Estimates from a network trained on simulations (not first-principles results):

A (311)-oriented surface of strontium yttrium tantalate (space group Fm-3m, cubic) (from the bulk band edges) was studied in ML-HSE06, where its E<sub>vac</sub> − E<sub>VBM</sub> equals 5.71 eV.

Within ML-r2SCAN, a (010)-oriented surface of Tl<sub>3</sub>Rh(PO<sub>4</sub>)<sub>2</sub> (space group C2/m, monoclinic) (from the bulk band edges) is found to have an E<sub>vac</sub> − E<sub>VBM</sub> of 5.11 eV.

A (110)-oriented surface of RbGaSe<sub>2</sub> (space group C2/c, monoclinic) (from the bulk band edges) was studied in ML-r2SCAN+rVV10, where its E<sub>vac</sub> − E<sub>VBM</sub> equals 4.46 eV.

Within ML-HSE06, a (310)-oriented surface of BaV<sub>2</sub>ZnC<sub>2</sub>O<sub>11</sub> (space group I4/m, tetragonal) (from the bulk band edges) is found to have an E<sub>vac</sub> − E<sub>VBM</sub> of 8.60 eV.

A (10-14)-oriented surface of SrB<sub>9</sub>N (space group R-3m, rhombohedral) (from the bulk band edges) was studied in ML-r2SCAN, where its E<sub>vac</sub> − E<sub>VBM</sub> equals 4.62 eV.

A (031)-oriented surface of K<sub>2</sub>TiSi<sub>6</sub>O<sub>15</sub> (space group P2<sub>1</sub>, monoclinic) (from the bulk band edges) was studied in ML-HSE06, where its E<sub>vac</sub> − E<sub>VBM</sub> equals 8.17 eV.

A (111)-oriented surface of Tl<sub>2</sub>CeBiS<sub>4</sub> (space group P2/m, monoclinic) (from the bulk band edges) was studied in ML-HSE06, where its E<sub>vac</sub> − E<sub>VBM</sub> equals 4.51 eV.

Within ML-r2SCAN, a (310)-oriented surface of Sn(CN<sub>2</sub>)<sub>2</sub> (space group Pbcn, orthorhombic) (from the bulk band edges) is found to have an E<sub>vac</sub> − E<sub>VBM</sub> of 6.88 eV.

Within ML-HSE06, a (01-12)-oriented surface of MnGeO<sub>3</sub>(SO<sub>4</sub>) (space group P-3, trigonal) (from the bulk band edges) is found to have an E<sub>vac</sub> − E<sub>VBM</sub> of 9.36 eV.

The (10-1) surface of Sr3TlH2RhO7 (space group P1) (from the bulk band edges) was studied in ML-r2SCAN, where its E<sub>vac</sub> − E<sub>VBM</sub> equals 3.99 eV.

A (100)-oriented surface of Cd<sub>7</sub>ZnS<sub>8</sub> (space group F-43m, cubic) (from the bulk band edges) was studied in ML-HSE06, where its E<sub>vac</sub> − E<sub>VBM</sub> equals 6.18 eV.

Within ML-HSE06, the (31-1) surface of Sn3SiS8 (space group C2/m) (from the bulk band edges) is found to have an E<sub>vac</sub> − E<sub>VBM</sub> of 6.96 eV.